Surrogate-model predictions for materials that may not exist (not simulated directly):

We ran ML-r²SCAN+rVV10 on RbKFe2S4 in P21 and found that its hole eff. mass is 2.15 mₑ.
When GdGe2B2 in #12 is calculated with ML-r²SCAN, the electron-phonon resistivity at 300 K is 27.5 μΩ cm.
We ran ML-r²SCAN+rVV10 on the neutral Se vacancy in HgCdSe2 in #38 (Se-rich) and found that its E_form is 1.43 eV.
When SiB3(010)/monoclinic Ga2O3(100) is calculated with ML-r²SCAN+rVV10 (remark: this method failed a lab check), the separation work is 1.27 J m⁻².
We ran ML-r²SCAN+rVV10 on amorphous Sb54In5Ge41 (remark: a learned potential made the glass) and found that its ρ is 5.92 g cm⁻³.
We ran ML-r²SCAN+rVV10 on Cs4RbK3Cl8 in #166 and found that its E_form is -2.28 eV atom⁻¹.
When Mg3RhAl3Mn2 in #189 is calculated with ML-r²SCAN, the free-carrier plasma frequency is 3.95 eV.
We ran ML-r²SCAN+rVV10 on Y6MnSb2Te3 in #55 and found that its E_form is -1.29 eV atom⁻¹.
We ran ML-r²SCAN on Nb11WB12 in Pm and found that its electron-phonon resistivity at 300 K is 13.3 μΩ cm.
When Sr2NiWO6 in #14 (evaluated at temperature T = 300 K) is calculated with ML-r²SCAN+U, the isotopically pure lattice thermal conductivity is 3.21 W m-1 K-1.
We ran an ML model of a dielectric-dependent hybrid + SOC on β-Al1.5Ga0.5O3/β-Al0.25In0.25Ga1.5O3 on β-Al0.75Ga1.25O3(010) (remark: this method failed a lab check) and found that its barrier height for electrons going from β-Al1.5Ga0.5O3 to β-Al0.25In0.25Ga1.5O3 is -1.59 eV.
When monolayer SnSe/TiC(100) is calculated with ML-r²SCAN+rVV10, the unrelaxed W_sep is 0.75 J m⁻².